Surrogate-model predictions

ML-estimated DFT-HSE06 gives Al on Si's site next to interstitial F in 4H-SiC (P63mc) a binding energy (positive if they attract) (Al_Si(-1) + F_i(+1) → Al_Si–F_i(0)) of 1.04 eV. ML-DFT-HSE06 gives Niᵢ–Crᵢ in α-Al₂O₃ (R-3c, rhombohedral) a binding energy (positive if they attract) (Fermi level at the conduction band's bottom) of 0.96 eV. ML-estimated DFT-HSE06 predicts that Fᵢ–Se_O in monoclinic HfO₂ has a binding energy (positive if they attract) (Se_O(+2) + F_i(-1) → Se_O–F_i(+1)) of 1.8 eV.